The numbers that follow are not calculations or measurements: all are machine-learned estimates of what the specified method would give. Some random noise has been added.

For baddeleyite-type HfO2(-111) coated with Cu(001), with 11.5 atoms/nm² of Cl at the boundary (remark: this method failed a lab check: a work of adhesion's change between two substrates), the ML-estimated r2SCAN+rVV10 relaxed adhesion energy (work per area to split the interface, minimized over which surface keeps the impurity) is about 1.0 J/m2.
With ML-estimated HSE06, the pair binding strength (energy by which the neutral pair lies below its separate neutral constituents) for an interstitial Ta atom and interstitial Ti side by side in silicon is 1.1 eV.
The ML-estimated HSE06 functional places the trap binding energy (last interstitial only, all species neutral, positive if trapped) for the complex formed when an extra Co atom between lattice sites joins the vacancy-dopant cluster Sb3V in Ge (Fd-3m) at 2.28 eV.
In ML-estimated HSE06, the defect binding energy (pair and separate parts all uncharged, positive means bound) associated with interstitial Zn directly beside an extra Li atom between lattice sites in MgO is 1.50 eV.
In the ML-estimated HSE06 description of Al2O3 (C2/m) containing one N atom in an interstitial position and the Mg-on-Al substitution as nearest neighbours, the neutral binding energy (referenced to the two isolated neutral defects, positive if pairing is favoured) is 2.0 eV.
Property: neutral-pair binding energy; system: the Zn_i defect as a nearest neighbour of an extra O atom between lattice sites in SiGe (F-43m); ML-estimated HSE06 value: 1.4 eV.
For an interstitial F atom at the interface of SiGe(001) with an overlayer of ZrSi2 (remark: an idealized interface), the ML-estimated r2SCAN segregation energy per dopant atom is -1.0 eV.
As for Si occupying one Ti site next to a single Ta interstitial in TiO2 (P42/mnm), the defect-pair binding energy (all species neutral, positive for attraction) with ML-estimated HSE06 comes out at 1.9 eV.
Checked the ML-estimated HSE06 interstitial detachment energy (cost of moving the added interstitial far from the cluster, all species neutral) for one Mn atom in an interstitial position trapped by a cluster of one Te substituted next to a vacancy in Si (Fd-3m) and got 2.9 eV.
The interfacial segregation energy obtained with ML-estimated r2SCAN for Ga occupying one Si site at the interface of Y2In (relaxed from COD 1539401) on SiGe(001) (remark: an idealized interface) is -0.9 eV.
Within the ML-estimated r2SCAN+rVV10 approximation, the relaxed separation energy per unit area for Ta(110) in contact with Fe2P-type Pd2Si(10-11) across an interface containing 2.3e14 atoms/cm² of O (remark: this method has passed no lab check, and failed one on pairs that react) takes the value 2.9 J/m2.
The entry for substitutional B directly beside substitutional Ca on the Ge site in Ge (Fd-3m) records the ML-estimated HSE06 binding energy (neutral pair relative to its separate neutral parts, positive if bound) as about 0.8 eV.
In the ML-estimated r2SCAN+rVV10 description of In(101) in contact with tetragonal zirconia-type ZrO2(001) across an interface containing 4.8e14 atoms/cm² of B (remark: this method failed a lab check: a work of adhesion's change between two substrates), the relaxed interfacial work of separation is 0.5 J/m².
The neutral binding energy (referenced to the two isolated neutral defects, positive if pairing is favoured) for Sb at a site normally held by Zn in the first coordination shell of the Cl_i defect in ZnS, according to ML-estimated HSE06, is about 3.6 eV.
Within ML-estimated HSE06, the binding energy (drop in energy from two distant neutral defects to one neutral pair) for interstitial Sc in the first coordination shell of Cr at a site normally held by B in zinc-blende BAs comes to 2.3 eV.
